A fitted model's guesses for materials that may not exist

Q: What does ML-r2SCAN with HSE06 band edges give for a VH2/GaAs(110) Schottky contact (remark: this method failed a lab check)?
A: The electron barrier is 0.42 eV.

Q: What does ML-r2SCAN with HSE06 band edges give for a Ti3SiC2/Si(111) Schottky contact, with Pt segregation (remark: this method failed a lab check)?
A: The electron barrier is 0.48 eV.

Q: What does ML-r2SCAN with HSE06 band edges give for an YSb/AlGaN2(000-1) Schottky contact (remark: this method failed a lab check)?
A: The electron barrier is 1.79 eV.

Q: What does ML-r2SCAN with HSE06 band edges give for a ScNiGa2/GaAs(001) Schottky contact (remark: this method failed a lab check)?
A: The electron barrier is 0.39 eV.

Q: What does ML-r2SCAN with HSE06 band edges give for an YSn3/AlGaAs2(001) Schottky contact (remark: this method failed a lab check)?
A: The electron barrier is 0.67 eV.

Q: What does ML-r2SCAN with HSE06 band edges give for Ni on AlN(0001) (remark: this method failed a lab check)?
A: The electron barrier is 3.12 eV.

Q: What does ML-r2SCAN with HSE06 band edges give for a TiSb/ZnTe(110) Schottky contact (remark: this method failed a lab check)?
A: The electron barrier is 1.07 eV.

Q: What does ML-r2SCAN with HSE06 band edges give for a Ti2Cu3/CdSe(0001) Schottky contact (remark: this method failed a lab check)?
A: The electron barrier is -0.45 eV.

Task: estimate the ML-r2SCAN with HSE06 band edges result for VRh on 3C-SiC(001) (remark: this method failed a lab check).
Answer: electron barrier 0.59 eV

Task: estimate the ML-r2SCAN with HSE06 band edges result for a NiAs2/Ge(001) Schottky contact (remark: this method failed a lab check).
Answer: electron barrier 0.63 eV

Q: What does ML-r2SCAN with HSE06 band edges give for a VNi2Ga/InAlAs2(001) Schottky contact (remark: this method failed a lab check)?
A: The electron barrier is 0.42 eV.

Q: What does ML-r2SCAN with HSE06 band edges give for a TaNi3/InGaP2(110) Schottky contact (remark: this method failed a lab check)?
A: The electron barrier is 0.81 eV.

Q: What does ML-r2SCAN with HSE06 band edges give for Nb2Se on Ge(001) (remark: this method failed a lab check)?
A: The electron barrier is 0.59 eV.

Task: estimate the ML-r2SCAN with HSE06 band edges result for ScSe on H-terminated diamond(110) (remark: this method failed a lab check).
Answer: electron barrier 4.91 eV

Q: What does ML-r2SCAN with HSE06 band edges give for a Mo3Si/3C-SiC(110) Schottky contact (remark: this method failed a lab check)?
A: The electron barrier is 0.54 eV.

Task: estimate the ML-r2SCAN with HSE06 band edges result for CaMg2 on CdS(0001) (remark: this method failed a lab check).
Answer: electron barrier -0.47 eV

Q: What does ML-r2SCAN with HSE06 band edges give for a CaAg/GaP(110) Schottky contact (remark: this method failed a lab check)?
A: The electron barrier is 1.09 eV.

Task: estimate the ML-r2SCAN with HSE06 band edges result for V5Si3 on ZnO(10-10) (remark: this method failed a lab check).
Answer: electron barrier -0.11 eV

Task: estimate the ML-r2SCAN with HSE06 band edges result for a MgCu2/O-terminated diamond(001) Schottky contact (remark: this method failed a lab check).
Answer: electron barrier 4.17 eV

Q: What does ML-r2SCAN with HSE06 band edges give for a PtSn/Ga2AsP(110) Schottky contact (remark: this method failed a lab check)?
A: The electron barrier is 1.21 eV.

Q: What does ML-r2SCAN with HSE06 band edges give for Y5Ge3 on c-BN(110) (remark: this method failed a lab check)?
A: The electron barrier is 2.46 eV.

Task: estimate the ML-r2SCAN with HSE06 band edges result for a MoPt2Si3/Si(001) Schottky contact, with N segregation (remark: this method failed a lab check).
Answer: electron barrier 0.69 eV

Task: estimate the ML-r2SCAN with HSE06 band edges result for a Hf5Si3/AlP(110) Schottky contact (remark: this method failed a lab check).
Answer: electron barrier 0.52 eV

Q: What does ML-r2SCAN with HSE06 band edges give for a RhAs/AlN(10-10) Schottky contact (remark: this method failed a lab check)?
A: The electron barrier is 2.92 eV.